ML-r2SCAN+U predicts that triclinic AlVO3 (P1, no. 1) has a predicted direct band gap of 1.2 eV.
ML-HSE gives orthorhombic BaBiO(BO3) (Pnma, no. 62) a predicted direct band gap of 4.9 eV.
ML-HSE gives rhombohedral Br2MnSnO6 (R3, no. 146) a predicted direct band gap of 3.1 eV.
ML-HSE predicts that monoclinic AlWN3 (P2_1/m, no. 11) has a predicted direct band gap of 2.5 eV.
ML-r2SCAN+rVV10 gives Na3Pb2PaS6 (C2/m) a predicted direct band gap of 1.8 eV.
ML-HSE gives triclinic Li2FeV(N2O7)2 (P1, no. 1) a predicted direct band gap of 2.8 eV.
ML-r2SCAN+U+rVV10 gives K2Co2(SO4)3 (P212121) a predicted direct band gap of 3.7 eV.
ML-GW (G0W0@r2SCAN) predicts that Nd4ZrGe3S13 (P31m) (remark: 4f levels left out) has a predicted direct band gap of 2.2 eV.